Source of all values: a machine-learned model estimating the named method's output, not calculations or measurements. Some random noise has been added.

The ML-estimated HSE06 hybrid DFT value of the association energy (> 0 is attractive) for neutral pair from neutral constituents for interstitial Cr next to interstitial Ti in alpha-SnO (P4/nmm) is -0.64 eV.
Here the work of separation (relaxed, with the impurity staying on whichever surface gives the lower energy) for the W(110)/monazite-type LaPO$_4$(010) junction incorporating a sheet density of 9.3e14 N atoms per cm² (remark: not checked against measurements) is given by ML-estimated r2SCAN meta-GGA as 0.31 J/m2.
We consider the Au-Zn pair ($\mathrm{Au_{i}}$–$\mathrm{Zn_{Ge}}$) in germanium, for which the ML-estimated HSE06 hybrid DFT pair binding energy (positive = bound) for neutral defects is 1.39 eV.
When C occupying one Si site at the interface that Si(100) forms with La$_5$Si$_3$ (remark: an idealized interface) is treated with ML-estimated r2SCAN meta-GGA, the minimum segregation energy (interface minus semiconductor interior, at the most favourable site) is -1.1 eV.
As for an overlayer of Bi(0001) on Mo-ended rhombohedral MoB2-type MoB$_2$(0001) with 2.00 ML of F at the buried interface (remark: this method has passed no lab check, and failed one on pairs that react), the impurity-modified work of separation with ML-estimated r2SCAN+rVV10 comes out at about 0.26 J/m2.
The table lists the ML-estimated HSE06 hybrid DFT E_bind for neutral defects (positive means attraction) for a defect pair of an As substitutional on O and an In substitutional on Ce in fluorite CeO2 as about 2.1 eV.
